# Machine-learning estimates (not first-principles results)

Ta$_{2}$Nb$_{4}$C$_{3}$P$_{3}$ [C2/c]
functional: ML-r2SCAN meta-GGA
interband ε2 (1.5 eV): 26